Ca2MgO3 (space group C2/m), (131) surface
functional: ML-r2SCAN
IP: 4.4 eV

Ca2SiO4 (space group Pnma), (100)-oriented surface
functional: ML-r²SCAN+rVV10
IP: 4.5 eV

FeHSe2 (space group Pca21), (110) surface
functional: ML-r²SCAN+rVV10
IP: 5.7 eV

Bi2Si2Se5 (space group P21/c), (010) surface
functional: ML-r2SCAN
IP: 5.4 eV

Na2Y4Hf2Cu2Bi2O17 (space group Cmcm), (010)-oriented surface
functional: ML-r2SCAN
IP: 4.9 eV

RuSe2 (space group Pnnm), (010) surface
functional: ML-r2SCAN
IP: 5.0 eV

BaIn2Se4 (space group P4/nbm), (001)-oriented surface
functional: ML-r²SCAN+rVV10
IP: 4.5 eV

ZrSi2Se6 (space group P-31m), (2-1-11)-oriented surface
functional: ML-r2SCAN
IP: 5.9 eV

KCaWReO8 (space group P2/c), (010)-oriented surface
functional: ML-r²SCAN+rVV10
IP: 6.8 eV

BaV2Ni4F18 (space group P-4n2), (001)-oriented surface
functional: ML-r²SCAN+U
IP: 7.2 eV

MgHfN2 (space group R-3m), (10-14)-oriented surface
functional: ML-r2SCAN
IP: 4.2 eV

CdBr2 (space group I-42d), (100)-oriented surface
functional: ML-r²SCAN+rVV10
IP: 7.2 eV

YGaO3 (space group Pnma), (112)-oriented surface
functional: ML-r2SCAN
IP: 6.7 eV

RbAlZrO4 (space group P63), (10-10)-oriented surface
functional: ML-r2SCAN
IP: 5.0 eV

RbMgVO4 (space group F-43m), (310) surface
functional: ML-r2SCAN
IP: 5.8 eV

BeAl2SiAs4 (space group Pmn21), (110)-oriented surface
functional: ML-r2SCAN
IP: 5.4 eV